Surrogate-model predictions

{"formula": "InP (indium phosphide)", "case": "Ca–Mn complex (Ca_{In}–Mnᵢ)", "xc": "estimated HSE06 hybrid DFT", "E_b (isolated defects minus complex) for (Ca_{In}–Mnᵢ)⁰ formed from Ca_{In}⁻¹ + Mnᵢ⁺¹ [eV]": 0.6}
{"formula": "Ga2O3", "sg": "C2/m", "case": "vanadium migration by the interstitial mechanism, β-phase, charge +2", "xc": "ML-predicted HSE06 hybrid DFT", "migration barrier [eV]": 1.15}
{"formula": "LaAlO3", "sg": "R-3c", "case": "Ca migration by the interstitial mechanism, rhombohedral, charge +2", "xc": "ML-r2SCAN meta-GGA", "migration barrier [eV]": 1.57}
{"formula": "rhombohedral YOF", "case": "migration of the Te interstitial, charge state +2", "xc": "estimated r2SCAN meta-GGA", "migration barrier [eV]": 1.7}
{"formula": "AlN (aluminum nitride)", "case": "B–Se complex (B_{Al}–Se_{N})", "xc": "ML-predicted HSE06 hybrid DFT", "remark": "shallow levels aren't counted", "(+4/+1) defect level above the top of the valence band [eV]": 0.17}
{"formula": "baddeleyite (ZrO₂)", "case": "Mn–P complex (Mn_{Zr}–P_{O})", "xc": "surrogate HSE06 hybrid DFT", "remark": "shallow levels aren't counted", "(+3/+2) defect level below the bottom of the conduction band [eV]": 2.81}
{"formula": "A-type La₂O₃", "case": "Ga–Re complex (Ga_{O}–Re_{La})", "xc": "surrogate HSE06 hybrid DFT", "remark": "shallow levels aren't counted", "(+2/+1) defect level below the bottom of the conduction band [eV]": 2.54}
{"formula": "cubic Sc₂O₃", "case": "Al–Li complex (Al_{Sc}–Liᵢ)", "xc": "ML-estimated HSE06 hybrid DFT", "remark": "shallow levels aren't counted", "(+2/+1) defect level above the top of the valence band [eV]": 0.27}
{"formula": "wurtzite ZnO", "sg": "P63mc", "case": "Ge on Zn's site next to Ti on Zn's site", "xc": "estimated HSE06 hybrid DFT", "remark": "shallow levels aren't counted", "(+2/+1) defect level above the top of the valence band [eV]": 2.3}
{"formula": "HfZrO4", "sg": "Pc", "case": "Al migration by the interstitial mechanism, ordered ferroelectric, charge -1", "xc": "ML-r2SCAN meta-GGA", "migration barrier [eV]": 1.52}
{"formula": "MgO (magnesium oxide)", "case": "Ga–S complex (Ga_{O}–S_{O})", "xc": "estimated HSE06 hybrid DFT", "E_b (isolated defects minus complex) for (Ga_{O}–S_{O})⁰ formed from Ga_{O}⁰ + S_{O}⁰ [eV]": 0.71}
{"formula": "fluorite CaF₂", "case": "Sb–C complex (Sb_{Ca}–Cᵢ)", "xc": "ML-HSE06 hybrid DFT", "remark": "shallow levels aren't counted", "(0/-1) defect level above the top of the valence band [eV]": 6.82}